Sr4C27O6 [P-3m1] by ML-r2SCAN meta-GGA → plasma frequency 3.37 eV
W3TiPr2SO17 [Pm] by ML-r2SCAN meta-GGA → ε_∞ (r2SCAN) 3.50
Sr4Sb2S [Fd-3m] by ML-HSE06 hybrid DFT → estimated E_g 1.54 eV
Al3Zn [Pnma] by ML-r2SCAN meta-GGA → plasma frequency 8.92 eV
Na3H3C4S2O2 [C2] by ML-r2SCAN meta-GGA → total (electronic + ionic) dielectric constant 5.41
amorphous Si0.52Sr0.48O0.841N0.453 by an ML model of a learned potential → mass density (ρ) 3.71 g/cm3
amorphous Zn40Sn32Ga28 oxide by ML-r²SCAN+rVV10 (remark: a learned potential made the glass) → formation energy per atom -1.76 eV per atom
Al6NiIn [C2/m] by ML-r2SCAN meta-GGA → plasma frequency 6.16 eV
SnCa2S4(102) surface [I-42m] by ML-r²SCAN+rVV10 → ionization potential (IP) 5.87 eV
Fm-3m copper(111) on top of Cmmm Nb5B6(010) by ML-r²SCAN+rVV10 (remark: this method failed a lab check) → interface separation energy 3.89 J/m2
interface between hafnium(0001) and magnesium tungstate (−111) by ML-r²SCAN+rVV10 with HSE06 band edges → electron barrier height 0.64 eV
interface between lithium(110) and Sr-terminated strontium hafnate (101) by ML-r²SCAN+rVV10 with HSE06 band edges → electron barrier height 1.54 eV